Fe3Pd2Au3 (space group P-62m)
functional: ML-r2SCAN
ΔE_f: -0.02 eV/atom